Machine-learning estimates, not calculations

Formula & Method & Remark & Work of separation [J/m²] \\
\hline
Pm-3m LaSn3(110) on Fd-3m Fe3O4(110) & estimated r2SCAN+rVV10 & - & 1.59 \\
Tl(0001) on top of Ta3N5(110) & estimated r2SCAN+rVV10 & this method failed its lab check & 0.83 \\